These calculated values have been blurred a little, so none is exact

[approximate hybrid DFT (HSE06)] 3C-SiC in F-43m, No. 216, diffusion of the P_Si-V_Si complex, charge state 0, unpaired electrons: 1: migration barrier for 3D percolation = 5.28 eV
[approximate hybrid DFT (HSE06)] monoclinic HfO2, Ti_Hf-Mg_Hf pair: binding energy of the complex (positive = bound) for Mg_Hf (q = -2) + Ti_Hf (q = -1) → (Mg_Hf–Ti_Hf) (q = -3) = -0.46 eV
[approximate hybrid DFT (HSE06)] wurtzite GaN, S_N-Ca_Ga pair: binding energy of the complex (positive = bound) for E_F at the VBM = 0.23 eV